- InGa2AlSb4 (space group P-42m): ML-HSE06 predicted band gap 0.8 eV